Q: What does ML-DFT-r2SCAN give for Sm2Au2Hg (P4/mbm, tetragonal)?
A: The shear modulus is 26 GPa.

Task: estimate the ML-DFT-r2SCAN result for BaB2NiO5 (I4/mcm, tetragonal).
Answer: shear modulus 33 GPa

Q: What does ML-DFT-r2SCAN give for Y10Te6C3N10 (P213, cubic)?
A: The shear modulus is 32 GPa.

Task: estimate the ML-DFT-r2SCAN result for Mn4Pt10MgGe (Pmmn).
Answer: shear modulus 73 GPa

Task: estimate the ML-r2SCAN+U result for CuPt2HfO7 (P-1).
Answer: shear modulus 75 GPa

Q: What does ML-DFT-r2SCAN give for Ca5In2Ga2IrRh (Pmma, orthorhombic)?
A: The shear modulus is 26 GPa.

Q: What does ML-DFT-r2SCAN give for Zr5B4 (Immm, orthorhombic)?
A: The shear modulus is 101 GPa.

Q: What does ML-r2SCAN+D4 give for SrCd(SeO3)2 (P21/c, monoclinic)?
A: The shear modulus is 21 GPa.